Crystal & Symmetry & Case & Theory & Remark & Result \\
\hline
neodymium tantalum selenide Nd$_{2}$TaSe$_{3}$ & Immm & (001) face & ML-r2SCAN & - & surface energy γ 0.49 J m⁻² \\
La6RhO12 & R-3 & - & ML-r2SCAN, with HSE06's ε∞ & - & static ε$_{r}$ 25.6 \\
La$_{2}$Pd$_{2}$GeBi & P$\bar{6}$m2 & - & ML-r2SCAN & - & bulk elastic modulus 81 GPa \\
lanthanum yttrium iridium oxide LaY$_{2}$IrO$_{2}$ & R$\bar{3}$m & - & ML-r2SCAN, quasi-harmonic to first order & - & mean linear thermal expansion coefficient at 300 K from r2SCAN 9.4 ×10⁻⁶ K⁻¹ \\
As2 Co1 O14 Si1 Ti4 & Pc & - & ML-r2SCAN+U & without LO-TO splitting & highest Γ-point phonon frequency 951 1/cm \\
Td-MoTe$_{2}$–1L Sb$_{2}$Te$_{3}$ interface & - & - & ML-r2SCAN+rVV10 & - & unrelaxed work of adhesion 0.27 J m⁻² \\
interface of GaSb with In$_{x}$Ga$_{1-x}$As (x = 0.4375) on InP(110) & - & - & ML-HSE06+SOC & this method failed a lab check & hole barrier from GaSb into In$_{0.4375}$Ga$_{0.5625}$As 0.87 eV \\
tetragonal WSi$_{2}$(110) contact on monoclinic MgWO$_{4}$(11$\bar{1}$) & - & - & ML-r2SCAN+rVV10 with HSE06 band edges & this method failed a lab check & Schottky barrier height for electrons 0.66 eV \\